Estimated by a model fitted to DFT

We ran ML-predicted r2SCAN+rVV10 on Fm-3m Ar(100) on C2/c GdNbO4(110) and found that its work of separation is 0.16 J/m². We ran ML-predicted r2SCAN+rVV10 on C54 RuAl2 (001)/orthorhombic PbBr2 (001) and found that its work of separation is 0.88 J/m². When cubic LiZn (100)/cubic FeRh (100) is calculated with ML-predicted r2SCAN+rVV10, the work of separation is 3.37 J/m². We ran ML-predicted r2SCAN+rVV10 on C2/c CaAl4O7(110) on Pnma BaCu2Se2(001) and found that its work of separation is 1.4 J/m². When cubic K2PdCl6 (111)/rhombohedral InSe (0001) is calculated with ML-predicted r2SCAN+rVV10, the work of separation is 0.24 J/m². We ran ML-predicted r2SCAN+rVV10 on hexagonal WB2 (0001)/cubic LaMg (110) and found that its work of separation is 3.11 J/m². We ran ML-predicted r2SCAN+rVV10 on orthorhombic NiSi (001)/half-Heusler TmNiSb (100) (remark: this method failed a lab check: work of separation) and found that its work of separation is 2.49 J/m². We ran ML-predicted r2SCAN+rVV10 on R-3m MoB2(10-14) on R-3m Ti5Al2C3(0001) and found that its work of separation is 4.79 J/m². We ran ML-predicted r2SCAN+rVV10 on Pm-3m TiRe(100) on Fm-3m LaBi(100) and found that its work of separation is 2.32 J/m². When Fm-3m ZrN(100) on Im-3m Fe(110) is calculated with ML-predicted r2SCAN+rVV10, the work of separation is 2.61 J/m². When body-centered cubic Mo (110)/cubic MgAu (110) is calculated with ML-predicted r2SCAN+rVV10, the work of separation is 3.34 J/m². When Pb-terminated tetragonal perovskite-structured PbTiO3 (100) with a Ce (111) overlayer is calculated with ML-predicted r2SCAN+rVV10 (remark: this method failed a lab check: a work of adhesion's change between two substrates), the work of separation is 1.41 J/m². When orthorhombic CaAg (010)/hexagonal ZrB2 (10-11) is calculated with ML-predicted r2SCAN+rVV10, the work of separation is 1.78 J/m². We ran ML-predicted r2SCAN+rVV10 on body-centered cubic Nb (100)/inverse perovskite K3AuO (100) (remark: this method failed a lab check: work of separation) and found that its work of separation is 1.09 J/m². When monoclinic Co2Al9 (001)/defect chalcopyrite ZnIn2Te4 (001) is calculated with ML-predicted r2SCAN+rVV10 (remark: this method failed a lab check: work of separation), the work of separation is 1.29 J/m². When Fm-3m Rb2S(110) on Cmc21 Bi2SiO5(100) is calculated with ML-predicted r2SCAN+rVV10, the work of separation is 0.85 J/m². We ran ML-predicted r2SCAN+rVV10 on I4/mmm TiAl3(112) on Pm-3m ErMg(110) and found that its work of separation is 2.42 J/m². We ran ML-predicted r2SCAN+rVV10 on trigonal MgI2 (01-11)/cubic BaSnO3 (110) and found that its work of separation is 0.86 J/m². When inverse perovskite Ti3AlN (110)/hexagonal NbSi2 (10-10) is calculated with ML-predicted r2SCAN+rVV10, the work of separation is 4.33 J/m². When cubic CuI (110)/rhombohedral RbPrSe2 (0001) is calculated with ML-predicted r2SCAN+rVV10, the work of separation is 0.3 J/m². When Pm-3m CoAl(110) on Fd-3m MgAl2O4(110) is calculated with ML-predicted r2SCAN+rVV10 (remark: this method failed a lab check: work of separation), the work of separation is 1.37 J/m². We ran ML-predicted r2SCAN+rVV10 on hexagonal Tc (10-11)/monoclinic YNbO4 (010) (remark: this method failed a lab check: work of separation) and found that its work of separation is 1.38 J/m². We ran ML-predicted r2SCAN+rVV10 on orthorhombic Zn2SnO4 (101) [spinel (111)]/6H SiC (0001)B and found that its work of separation is 3.12 J/m². We ran ML-predicted r2SCAN+rVV10 on monoclinic CuAl (11-2)/γ-Ni (100) and found that its work of separation is 4.09 J/m². We ran ML-predicted r2SCAN+rVV10 on cubic RhSi (100)/cubic Li2Te (110) (remark: this method failed a lab check: work of separation) and found that its work of separation is 0.84 J/m². We ran ML-predicted r2SCAN+rVV10 on cubic C (100)/tetragonal LiOH (001) and found that its work of separation is 0.46 J/m². We ran ML-predicted r2SCAN+rVV10 on rhombohedral Sb (0001)/cubic SrO (100) (remark: this method failed a lab check: work of separation) and found that its work of separation is 0.38 J/m². We ran ML-predicted r2SCAN+rVV10 on I4/mcm Ta2Si(112) on P-3m1 SnSe2(0001) (remark: this method failed a lab check: work of separation) and found that its work of separation is 2.99 J/m². We ran ML-predicted r2SCAN+rVV10 on Pm-3m MgAu(110) on F-43m Li2AgSb(110) (remark: this method failed a lab check: work of separation) and found that its work of separation is 1.44 J/m². We ran ML-predicted r2SCAN+rVV10 on fluorite-structured BaF2 (110) with a Na (110) overlayer (remark: this method failed a lab check: a work of adhesion's change between two substrates) and found that its work of separation is 0.37 J/m². When rutile-type RuO2 (110)/cubic LaTe (100) is calculated with ML-predicted r2SCAN+rVV10, the work of separation is 3.5 J/m². We ran ML-predicted r2SCAN+rVV10 on face-centered cubic Pb (100)/cubic TiW (100) [bcc (100)] and found that its work of separation is 2.26 J/m².